Every entry in this file is a machine-learned estimate of what the listed functional would return, not a calculated or measured result. Some random noise has been added.

The short answer is that the ML-r²SCAN interface segregation energy (referenced to the dopant inside the semiconductor, negative if the best interface site attracts it) for the tungsten interstitial located at the germanium(110)/IrGe (MnP type) boundary (remark: an idealized interface) is -3.2 eV.
Note that the ML-r²SCAN bulk-to-interface transfer energy (dopant energy at the best interface site minus that in the semiconductor) for the Te_Si substitutional defect at the interface between sodium (bcc) and silicon(110) (remark: an idealized interface) is -2.67 eV.
For the platinum monogermanide/silicon(111) heterointerface hosting germanium on the Si sublattice (remark: an idealized interface), the ML-r²SCAN interface segregation energy is -0.3 eV.
We report the ML-r²SCAN best-site segregation energy for the amorphous Zr$_{0.6}$Tm$_{0.4}$O$_{1.54}$N$_{0.17}$/silicon(001) interface with the palladium interstitial (remark: an idealized interface; a learned potential made the glass) as -0.73 eV.
With exchange and correlation described by ML-r²SCAN, the dopant segregation energy for the gallium-on-Si substitution at the junction of trivanadium silicide (A15) and SiGe(110) (remark: an idealized interface) is about -0.42 eV.
